These calculated values have been blurred a little, so none is exact

The C_O-H_i pair in monoclinic HfO2 was studied in approximate HSE06 (remark: C_O–H_i(+5) may not be converged), where its energy of the +5/+3 transition above the valence band top equals 2.7 eV.